Approximate values from a learned model for possibly hypothetical materials (not calculations):

ML-DFT-r2SCAN predicts that the (10-11) surface of hexagonal FeP<sub>3</sub> in #194 has a surface energy per unit area of 1.14 J m-2.

ML-DFT-r2SCAN gives the (02-21) surface of rhombohedral Al<sub>15</sub>As<sub>15</sub>MnTe in #160 a surface energy per unit area of 0.94 J m-2.

ML-DFT-r2SCAN predicts that the (100) surface of MnFe2AuN in P4/mmm has a surface energy per unit area of 1.63 J m-2.

ML-DFT-r2SCAN predicts that the (001) surface of monoclinic Cr<sub>5</sub>S<sub>8</sub>Sn in #8 has a surface energy per unit area of 0.35 J m-2.

ML-DFT-r2SCAN gives the (011) surface of orthorhombic FNa<sub>3</sub>O<sub>4</sub>W in #62 a surface energy per unit area of 0.40 J m-2.

ML-r2SCAN+rVV10 predicts that the (0001) surface of Li11V3Zn4SbAsO14 in R3 has a surface energy per unit area of 0.77 J m-2.

ML-DFT-r2SCAN gives the (001) surface of monoclinic AlCuInSi in #11 a surface energy per unit area of 0.55 J m-2.

ML-DFT-r2SCAN gives the (012) surface of orthorhombic BMoRe in #69 a surface energy per unit area of 3.15 J m-2.

ML-DFT-r2SCAN gives the (110) surface of Sn4Mo7IrSe3O21 in Pmc21 a surface energy per unit area of 0.76 J m-2.

ML-DFT-r2SCAN gives the (110) surface of tetragonal Ca<sub>2</sub>CuSbSe<sub>4</sub> in #121 a surface energy per unit area of 0.30 J m-2.

ML-DFT-r2SCAN gives the (110) surface of orthorhombic P<sub>2</sub>ZnZr in #33 a surface energy per unit area of 0.77 J m-2.

ML-r2SCAN+rVV10 predicts that the (02-21) surface of trigonal NiV<sub>2</sub> in #164 has a surface energy per unit area of 3.01 J m-2.